Values estimated by a neural network.

We ran ML-r2SCAN on MnGa5 [I4/mcm] and found that its Debye temperature is 265 K. When C₁₃H₁₀FeO₅ [P1̄] is calculated with ML-r²SCAN + spin-orbit coupling, the r2SCAN gap with the coupling is 2.89 eV. When Ca2 Mg1 O4 Pu1 [P2/m] is calculated with ML-r2SCAN, the resistivity times mean free path along best axis is 78 ×10⁻¹⁶ Ω m². When Ag2 Ga1 Sr2 [C2/c] is calculated with ML-r2SCAN, the resistivity times mean free path is 24.6 ×10⁻¹⁶ Ω m².